The following values are all machine-learning estimates of the named functional's results, rather than calculations or measurements. Some random noise has been added.

The table lists the ML-predicted r2SCAN+rVV10 work of adhesion (energy per area to part the interface into relaxed surfaces, leaving the impurity where the energy is lower) for an interface holding 0.50 ML of N between W(110) and Hf-ended aluminium diboride-type HfB2(0001) (remark: this method has passed no lab check, and failed one on pairs that react) as about 4.3 J/m2.
According to ML-predicted r2SCAN, the impurity-modified work of separation for the Au(001)/V-ended aluminium diboride-type VB2(0001) interface after the addition of Al at a coverage of 0.55 ML (remark: not checked against measurements) equals 3.3 J/m2.
For a system consisting of Rh(001) bonded to SiC(10-10) (4H structure) with H at a dose of 1.3e15 cm^-2 in between (remark: not checked against measurements), the ML-predicted r2SCAN work of separation is about 1.3 J/m2.
According to ML-predicted r2SCAN+rVV10, the relaxed adhesion energy (work per area to split the interface, minimized over which surface keeps the impurity) for an interface holding 10.3 atoms/nm² of Mn between Os(0001) and β-YF3-type YF3(001) (remark: this method failed a lab check: a work of adhesion's change between two substrates) equals 1.4 J/m2.
With the ML-predicted r2SCAN functional, the relaxed separation work for lithiophosphate-type Li3PO4(010) covered first with a sheet density of 3.4e14 B atoms per cm² and then with Pd(001) (remark: not checked against measurements) works out to 0.52 J/m².
